Estimates for ideal, clean interfaces

Compound; Method; Work of separation [J/m²]
Fm-3m LaH2(111) on P6/mmm NbAu2(10-10); surrogate r2SCAN+rVV10; 2.33